Estimates, from a fitted model

# ML-estimated lattice parameter c [Å]; ML-estimated Young's modulus [GPa]
Tm4Mn4Si7 (I4/mmm) 6.08 188
Tb₀.₉₇Sb₁.₀₃Se₃ (R3̄m) 22.55 53
Pr1.9La0.1Zn6Ge3 (P-62m) 4.711 128
YbPd₄P₂ (P4₂/mnm) 4.739 119
KZrSe₂ (R3̄m) 20.58 71
Ba₃LiSb (P6₃/mmc) 11.41 21.0
LiCeS₂ (R3̄m) 14.62 78
SrSn2Pt2 (I4/mmm) 11.47 66